crystal; symmetry; theory; remark; highest zone-center phonon [cm-1]
Ti2V5W5Cd6; Cmcm; ML-DFT-r2SCAN; without LO-TO splitting; 339
Ag2BeSnS4; I-42m; ML-DFT-r2SCAN; without LO-TO splitting; 523